Estimates, from a fitted model

Columns: ML-estimated κ_L [W/(m K)]; ML-estimated heat of formation [eV/atom]; ML-estimated incompressibility [gigapascals]; ML-estimated coefficient of thermal expansion [10⁻⁶/K]; ML-estimated thermal conductivity [W m⁻¹ K⁻¹]
BeGeP$_2$ | 58 -0.36 93 5.1 56
SrEu$_2$Bi$_2$ | 1.37 -1.1 33.9 16.2 1.65
KInSb2 | 0.77 -0.34 24.2 22.3 1.32
LaCd$_2$Bi$_2$ | 1.77 -0.48 47.3 15.7 12.3
CaBeP | 7.8 -0.8 72 12.6 6.7
Eu$_2$BeSb$_2$ [#194] | 1.12 -0.9 43.5 14.9 1.66
Bi$_2$Cu | 1.43 0.05 53 18.1 20.2
LaCa$_3$P$_9$Si$_2$ | 1.99 -0.9 61 11.0 1.62
SmRuP$_2$ | 6.8 -1.1 131 10.3 12.4
CrTiSe$_3$ | 3.27 -1.0 54 12.5 1.83
CeK$_{0.96}$Cs$_{0.04}$Se$_4$ | 1.34 -1.4 30.0 21.7 1.03
ReTeSe | 10.1 -0.33 76 9.2 6.6
IrGe0.2Sb2Ag0.8 | 1.31 -0.23 116 11.2 3.03
Pr$_{0.9}$Fe$_{3.8}$Ni$_{0.2}$Sb$_{12}$ | 1.21 -0.21 90 13.4 1.44
ZrSeTe | 2.96 -1.3 34.2 13.5 3.28
SrTl$_2$Se$_2$ | 1.21 -1.1 28.4 18.9 1.02
CuAs2 | 2.28 -0.07 83 12.3 12.7
cobalt(III) sulfide | 19.7 -0.53 104 11.3 7.7
silver phosphide | 0.88 0.03 81 20.0 26.3
Si$_{0.0495}$Ge$_{0.9405}$Ti$_{0.02}$Te | 1.41 -0.20 36.0 14.7 1.40
Sb$_5$Ge$_3$Sm$_8$ | 3.13 -1.2 67 11.7 5.2
CAl$_3$ | 14.2 -0.13 116 10.1 33.0
EuZn$_2$Bi$_2$ | 1.92 -0.47 40.3 15.5 2.30
Hg$_4$CdGa$_2$Se$_8$ | 0.56 -0.45 41.3 7.0 0.64